Estimated by a model fitted to DFT

formula; space group; case; theory; result
ferroelectric orthorhombic hafnium dioxide; -; complex of W at the Hf position and Ta at the Hf position; ML-estimated HSE06; binding energy of the complex (positive means attraction) for Fermi level at the host's own trapped hole's level -0.03 eV
wurtzite GaN; P63mc; La on Ga's site next to O on N's site; ML-predicted HSE06; binding energy of the complex (positive means attraction) for La(Ga)⁰ + O(N)⁺ -> (La(Ga)–O(N))⁺ 0.56 eV
m-zirconium oxide; -; complex of Ta at the Zr position and Fe at the Zr position; ML-HSE06; binding energy of the complex (positive means attraction) for neutral pair from neutral constituents 3.6 eV
aluminium nitride (AlN); -; complex of a N interstitial and Li at the Al position; ML-estimated HSE06; binding energy of the complex (positive means attraction) for neutral pair from neutral constituents 3.68 eV
θ-Al2O3; C2/m; Se on O's site next to interstitial H; ML-predicted HSE06; binding energy of the complex (positive means attraction) for Se(O)⁺ + H(i)⁺ -> (Se(O)–H(i))²⁺ -0.38 eV
α-quartz SiO2; P3221; P on O's site next to a vacancy of O; ML-estimated HSE06; binding energy of the complex (positive means attraction) for P(O)⁻ + Va(O)⁰ -> (P(O)–Va(O))⁻ 0.83 eV
4H-SiC; P63mc; Cl on C's site next to interstitial Cl; ML-estimated HSE06; binding energy of the complex (positive means attraction) for Cl(C)³⁺ + Cl(i)⁺ -> (Cl(C)–Cl(i))⁴⁺ -1.23 eV
gallium monoarsenide (GaAs); -; complex of H in an interstitial position and Fe at the Ga position; ML-estimated HSE06; binding energy of the complex (positive means attraction) for Fe(Ga)⁻ + H(i)⁺ -> (Fe(Ga)–H(i))⁰ 0.94 eV